# Learned estimates of DFT results for known or invented materials (not calculations)

ML-r²SCAN+rVV10 run on amorphous 80.2SnO2·12.6B2O3·7.2Ga2O3 (remark: a learned potential made the glass) finished: energy of formation from the elements = -1.87 eV/atom
ML-r²SCAN+rVV10 run on a-Ge27Te29Se44 (remark: a learned potential made the glass) finished: energy of formation from the elements = -0.09 eV/atom